Machine-learning estimates, not calculations

Nb3B4(001) [Immm] on La2SiO5(010) [P2_1/c] / surrogate r2SCAN+rVV10 (remark: this method failed a lab check: work of separation) / work of separation (WoS) 1.3 J/m²
P63/mmc NbSe2(0001) on Fm-3m ThN(111) / surrogate r2SCAN+rVV10 / work of separation (WoS) 2.56 J/m²
Cu3NbS4(100) [P-43m] on FeP2(101) [Pnnm] / surrogate r2SCAN+rVV10 / work of separation (WoS) 1.15 J/m²
TiTc(110) [Pm-3m] on CaI2(0001) [P-3m1] / surrogate r2SCAN+rVV10 (remark: this method failed a lab check: work of separation) / work of separation (WoS) 0.29 J/m²
Au(100) [Fm-3m] on CsCl(100) [Pm-3m] / surrogate r2SCAN+rVV10 (remark: this method failed a lab check: work of separation) / work of separation (WoS) 0.46 J/m²
Cs2SnCl6(100) [Fm-3m] on SrTe(100) [Fm-3m] / surrogate r2SCAN+rVV10 / work of separation (WoS) 0.19 J/m²
P63/mmc Ta2AlC(0001) on R-3m KLaTe2(10-14) / surrogate r2SCAN+rVV10 (remark: this method failed a lab check: work of separation) / work of separation (WoS) 1.41 J/m²
Mg(0001) on LiNbO3(11−20) (lithium niobate structure) / surrogate r2SCAN+rVV10 (remark: this method failed a lab check: a work of adhesion's change between two substrates) / interfacial cleavage energy 1.14 J/m²